Estimated by a model fitted to DFT

cubic TmAu(111)/hexagonal GaN(0001)B by ML-estimated r2SCAN+rVV10 (remark: this method failed a lab check: work of separation) → work of separation 3.5 J/m²